At the ML model of the study of adsorption in HSE06+D4 (starting from r2SCAN's structures) level, the (100) surface of HgMg3Te4 [P-43m] shows a H adsorption energy (HSE06+D4) of 1.23 eV. According to ML-RPBE, a (1 2 1) slab of PtS (platinum sulfide) [P42/m, #84] has a hydrogen adsorption energy calculated with the RPBE functional of -0.29 eV. At the ML-r2SCAN level, the (001) surface of Li2Nb6CO3 [Fddd] shows a DFT-r2SCAN OH adsorption energy of -1.70 eV. At the ML model of the study of adsorption in HSE06+D4 (starting from r2SCAN's structures) level, a (0 2 1) slab of CaYScO4 (calcium yttrium scandium oxide) [Pnma, #62] shows a ΔE_ads(OH) at the HSE06-D4 level of 0.53 eV. At the ML-r2SCAN level, the (100) surface of YN [Fm-3m] shows a DFT-r2SCAN CH3 adsorption energy of 0.96 eV. According to ML-RPBE, a (1 0 0) slab of BaLaCaTe3 (barium lanthanum calcium telluride) [Pnma, #62] has a CH3 adsorption energy (RPBE) of 0.37 eV. At the ML model of the study of adsorption in HSE06 (starting from r2SCAN's structures) level, a (0 0 1) slab of Pa2AlC2 (protactinium aluminum carbide) [P4/nmm, #129] shows a ΔE_ads(NH3) at the HSE06 level of -0.79 eV. According to an ML model of the study of adsorption in HSE06+D4 (starting from r2SCAN+rVV10's structures), a (1 5 1) slab of Pt3Cu6Ga intermetallic [Cmmm, #65] has a S adsorption energy (HSE06+D4) of -1.64 eV. According to an ML model of the study of adsorption in HSE06+D4 (starting from r2SCAN's structures), a (0 1 0) slab of Cd15PdSi15 (cadmium palladium silicide) [Pc, #7] has an O adsorption energy (HSE06+D4) of -0.40 eV. According to an ML model of the study of adsorption in HSE06+D4 (starting from r2SCAN's structures), a (2 1 1) slab of HfO2 (hafnium oxide) [P42/mnm, #136] has a ΔE_ads(CO) at the HSE06-D4 level of -0.72 eV. According to ML-RPBE, a (1 3 0) slab of Ca3IrSi3 (calcium iridium silicide) [Imm2, #44] has a sulfur adsorption energy calculated with the RPBE functional of -2.30 eV. According to ML-r2SCAN, a (0 1 0) slab of FeNiAs6 (iron nickel arsenide) [C2/m, #12] has a meta-GGA (r2SCAN) adsorption energy for *C of 3.61 eV.